* Ba2LaInS5 (No. 36): ML-r2SCAN shifted to the HSE06 gap birefringence at long wavelengths 0.05
* Ga0.1875Al0.8125As/CdTe0.25S0.75 grown on Zn0.9375Mg0.0625Te(110): ML-HSE06 + SOC predicted second layer's gap 1.3 eV
* Y4PtAl2S (No. 10): ML-DFT-HSE06 predicted band gap with spin-orbit coupling 0.0 eV
* Ti6PtSb2 (No. 189): ML-DFT-r2SCAN transverse sound speed 2.9 km/s
* BaNi5Al7 (No. 44): ML-DFT-r2SCAN rms Fermi velocity 3.5 ×10⁵ m/s
* LuThSe2 (No. 166): ML-DFT-r2SCAN states at Fermi level with spin-orbit coupling 0.57 per eV per atom
* BaV2TeO8 (No. 12): ML-DFT-r2SCAN predicted least direct gap 2.2 eV
* ErVIn6As2O9 (No. 12): ML-DFT-r2SCAN elastic constant (C66) 41 GPa
* RbPbClF2 (No. 127): ML-r2SCAN+rVV10 electron mass (in the ab plane) 0.7 m_e
* AgCd2GaSe4 (No. 121): ML-DFT-r2SCAN largest longitudinal g 57 mV m/N
* Mg2Si(110) grown on Ca4Bi2O(001): ML-r2SCAN+rVV10 shortest distance across 2.9 Å
* Sr2Zr4InGe3 (No. 115): ML-DFT-r2SCAN interband ε2 (1.5 eV) 17